Values estimated by a neural network for materials that may not exist.

When Y3RuSb6 (P2_1/c) is calculated with ML-r2SCAN+rVV10, the Poisson ratio (ν) is 0.290.
When orthorhombic BiTi8O7 (010) on top of monoclinic CaGa4O7 (110) is calculated with ML-r2SCAN+rVV10 with HSE06 band edges (remark: this method failed a lab check), the p-type Schottky barrier is 4.08 eV.